{"compound": "ML PbI2 supported on TaN(100)", "method": "ML-r2SCAN+rVV10", "unrelaxed work of separation W_sep [J/m^2]": 1.66}
{"compound": "SrHfO3/BiScxLu1−xO3 (x = 0.25) interface on SrHfO3(001)", "method": "an ML model of a dielectric-dependent hybrid+SOC", "remark": "this method failed a lab check", "conduction band offset of the second layer with respect to the first layer [eV]": -1.55}
{"compound": "LuN", "space_group": "Fm-3m", "method": "ML-r2SCAN meta-GGA", "hole effective mass mh* [m_0]": 0.41}
{"compound": "orthorhombic Ge2 Ni1 Pd1 Sr1", "space_group": "Pmmm", "method": "ML-r2SCAN meta-GGA", "G [GPa]": 38.8}